Compound & Space group & System & Functional & Result \\
\hline
orthorhombic Al₅Bi₅P₆Se₆ & Pna2₁ & (011) face & ML-DFT-r2SCAN & ionization potential (IP) 5.37 eV \\
tetragonal Sr₃Er₂O₅Br₂ & I4/mmm & - & ML-DFT-r2SCAN & electron effective mass m* 0.44 mₑ \\